Learned estimates of DFT results for known or invented materials (not simulated directly):

zirconium nitride (100)/monolayer zirconium diselenide junction by ML-r2SCAN+rVV10 -> unrelaxed work of separation 1.64 J/m²
strontium gallate (SrGa₂O₄) (space group Pnma), Ga/Sr site exchange, charge: 0 by ML-r²SCAN -> energy to exchange two nearby atoms 3.28 eV
zinc oxide (10-10)/Sc₂Pt interface by ML-r²SCAN -> interface energy -4.67 J/m²
LiPSr₂ (space group I-42d), Sr/P site exchange, charge: 0 by ML-r²SCAN -> energy to exchange two nearby atoms 4.15 eV